Estimated by a model fitted to DFT

At the estimated r2SCAN+rVV10 level, Pm-3m YbIn(100) on Fm-3m Xe(100) (remark: this method failed a lab check: work of separation) shows a work of separation (WoS) of 0.19 J m⁻².